## C8H8N2S2 (P21/c), N vacancy
ML-r2SCAN with HSE06 band edges results
remark: further charges may be stable
(0/−) acceptor level above the valence band: 3.1 eV

## Bi<sub>6</sub>HfO<sub>8</sub>(PO<sub>4</sub>)<sub>2</sub> (C2, monoclinic), Sn<sub>Bi</sub>
ML-r2SCAN with HSE06 band edges results
remark: further charges may be stable
(0/−) acceptor level above the valence band: 2.1 eV